Predictions of a model fitted to DFT for possibly hypothetical materials (not first-principles results):

Calculations on a dilute solid solution of tellurium in W (Im-3m) with ML-DFT-r2SCAN yield a heat of solution from its element of 3.34 eV.